| Compound | Space group | Case | Functional | Remark | Result |
|---|---|---|---|---|---|
| PSbF2 | Cmc21, orthorhombic | - | ML-hybrid DFT (HSE06) | - | ε_inf 4.20 |
| amorphous Al71Si29 (2.282 g/cc) | - | - | ML-r2SCAN+rVV10 | a learned potential made the glass | ΔE_form 0.19 eV per atom |
| Zr2CrPd9 | P4/mmm, tetragonal | - | ML-DFT (r2SCAN) | - | bulk modulus B_0 177 GPa |
| Lu4Hf3O12 | P1 | - | ML-DFT (r2SCAN) | - | ε_s 18.5 |
| β-Ga2O3/β-Al1.25In0.5Ga0.25O3 heterostructure (substrate: β-AlIn0.25Ga0.75O3(001)) | - | - | an ML model of a dielectric-dependent hybrid + SOC | this method failed a lab check | band offset VBM(first layer) − VBM(second layer) 0.07 eV |
| NiAsSe (011) surface | Immm, orthorhombic | - | an ML model of the study of adsorption in HSE06+D4 (starting from r2SCAN's structures) | - | E_ads of CH3 (HSE06+D4) 0.63 eV |
| GaAs | F-43m | Mg on Ga's site | ML-r2SCAN with HSE06 band edges | further charges may be stable | (0/-) CTL above the VBM 0.02 eV |
| amorphous Ta77Ti12Ge11 oxide | - | - | ML-r2SCAN+rVV10 | a learned potential made the glass | density (d) 6.81 g cm⁻³ |
| CsCl-type NdHg(100)/cubic Si(110) interface | - | - | ML-r2SCAN+rVV10 | this method failed a lab check | interfacial work of separation 2.81 J/m2 |
| KNi2Se2 | I4/mmm, tetragonal | - | ML-DFT (r2SCAN) | - | plasma frequency 2.40 eV |
| 1L Bi2Te3/Td-MoTe2 interface | - | - | ML-r2SCAN+rVV10 | - | unrelaxed interfacial cleavage energy 0.25 J/m2 |
| SrPtV2O8 | P-3m1, trigonal | neutral O vacancy, O-rich | ML-DFT (r2SCAN) | - | defect formation enthalpy ΔH_f 2.54 eV |
| Mo17Te15 (100) surface | Pm-3m, cubic | - | ML-DFT (r2SCAN) | - | surface formation energy 0.14 J/m2 |
| cubic ZnSe(110)/rhombohedral Ba3Nb2O8(01-12) interface | - | - | ML-r2SCAN+rVV10 | this method failed a lab check | interfacial work of separation 0.84 J/m2 |
| Ca3TiTa4S15 | P4bm | - | ML-DFT (r2SCAN) | - | hole mass 1.23 m0 |
| NaNi4O8 (40-3) surface | C2/m, monoclinic | - | ML-r2SCAN+rVV10 | - | surface formation energy 1.00 J/m2 |